This document contains no calculations or measurements, only machine-learned estimates of what each named method would give. Some random noise has been added.

The short answer is that the surrogate HSE06 interstitial trapping energy for silicon containing an interstitial S atom attached to the dopant-decorated vacancy P4V (remark: all defects neutral) is 1.4 eV.
As for the defect in silicon made by adding Cr at an interstitial site to a vacant site bordered by three Se in substitutional positions, the interstitial binding energy (relative to the existing neutral cluster and a distant neutral interstitial, positive if bound) with surrogate HSE06 comes out at 1.4 eV.
Here the binding energy (drop in energy from two distant neutral defects to one neutral pair) for Mo substituting for Ge paired with an extra Al atom between lattice sites at nearest-neighbour distance in Ge (Fd-3m) is given by surrogate HSE06 as 2.2 eV.
System: a defect pair in Si with Ti at a site normally held by Si next to one S atom in place of a host Si atom; functional: surrogate HSE06; binding energy (drop in energy from two distant neutral defects to one neutral pair): 2.0 eV.
For a vacant Ge site immediately neighbouring one Sr atom in place of a host Ge atom in Ge (remark: all defects neutral), surrogate HSE06 gives the binding energy as 3.1 eV.
For the dopant-decorated vacancy Sn2Bi2V in Si (Fd-3m), the surrogate HSE06 full dissociation energy (cost of separating the cluster into a vacancy and individual dopants, all neutral) is 5.1 eV.
Within the surrogate HSE06 approximation, the binding energy for a complex of Zn on a host lattice site and the Ru interstitial at nearest-neighbour separation in Ge (remark: all defects neutral) takes the value 1.7 eV.
Within surrogate HSE06, the neutral-state binding energy for Ta occupying one Si site and Re on the Ge sublattice in adjacent positions in the SiGe, ordered as zinc blende (the real alloy is random) lattice comes to 2.3 eV.
Surrogate HSE06 neutral complex binding energy for Li substituting for Ge as a nearest neighbour of the Mn_i defect in germanium: 3.11 eV.
Q: What is the surrogate HSE06 interstitial detachment energy (cost of moving the added interstitial far from the cluster, all species neutral) for a monovacancy with three Ge substituted in its first shell in silicon with a single Li interstitial attached? A: about 1.5 eV.
If surrogate HSE06 is used for a defect pair in germanium with Ti on the Ge sublattice next to one Ag atom in an interstitial position, the resulting neutral-pair binding energy is 2.0 eV.
The pairwise binding energy that surrogate HSE06 assigns to the nearest-neighbour pair of one Fe atom in an interstitial position and a single Cr atom replacing Si in silicon (remark: all defects neutral) is 1.7 eV.
For reference, the surrogate HSE06 incremental interstitial binding energy for an extra vanadium atom between lattice sites trapped by a vacancy with four Zn on neighbouring lattice sites in germanium (remark: all defects neutral) is 2.6 eV.
For a system consisting of W on a host lattice site directly beside the H_i defect in Si (Fd-3m), the surrogate HSE06 binding energy (separated minus paired, all defects neutral) is 2.3 eV.
